Estimates for ideal, clean interfaces

| compound | method | work of separation per unit area [J/m2] |
|---|---|---|
| hexagonal NaO(10-10) grown on cubic BaZrO3(110) | ML-r²SCAN+rVV10 | 1.96 |